A (100) slab of monoclinic YLaO$_{3}$ (C2/m, No. 12) was studied in ML-r²SCAN, where its half the trace of the surface stress tensor (tensile positive) equals 0.24 N/m.
The (100) surface of Rb2GeP2 (Ibam) was studied in ML-r²SCAN, where its half the trace of the surface stress tensor (tensile positive) equals 0.37 N/m.